orthorhombic UMoN2 (212) surface (space group Pnma, no. 62) by ML-PBEsol → work function φ 3.50 eV